| crystal | symmetry | theory | result |
|---|---|---|---|
| In2GeTe4 | Fd-3m | ML-r2SCAN+rVV10 | mean sound speed 1.158 km/s |
| Y3Rh4Zn4 | Immm | ML-DFT-r2SCAN | interband ε2 (5 eV) 5.04 |
| Ta3Al3Pd7Au12 | P3 | ML-DFT-r2SCAN | vibrational free energy (298 K) -49 meV/atom |
| Ge3Se4 | I4_1/a | ML-DFT-r2SCAN | hydrostatic bulk modulus 32 GPa |
| CaHf5TiTaP10 | Cm | ML-DFT-r2SCAN | states at Fermi level 0.267 per eV per atom |
| Li2ZnTi3O8 | P213 | ML-DFT-r2SCAN | vibrational free energy (600 K) -26 meV/atom |
| TlSeS2 | P1 | ML-r2SCAN+rVV10 and r2SCAN | electron polaron binding 21 meV |
| Ba2Ag5YS6 | C2/m | ML-r2SCAN shifted to the HSE06 gap | onset of direct absorption at 10 per μm 3.31 eV |
| Sr2Cl4Ga3N2 | I4/mmm | ML-r2SCAN+rVV10 | cohesive energy with spin-orbit coupling 3.97 eV/atom |
| Y4CN2 | R-3m | ML-r2SCAN+rVV10 | resistivity times mean free path 32.6 ×10⁻¹⁶ Ω m² |
| NaSr2AsI2 | Pmmn | ML-DFT-r2SCAN | volume 36.1 Å³/atom |
| SiGe(110) [F-43m]/BaO(100) [Fm-3m] | - | ML-r2SCAN+rVV10 | interface dipole 2.87 eV |